Surrogate-model predictions

Calculations on CuS(0001) covered by Fe(100) with surrogate r2SCAN+rVV10 yield a work of interfacial separation of 3.2 J m⁻².
With surrogate r2SCAN+rVV10, we obtain for P63/mmc Ti3Al(10-10) on Pm-3m MgAg(100) a work of interfacial separation of 2.7 J m⁻².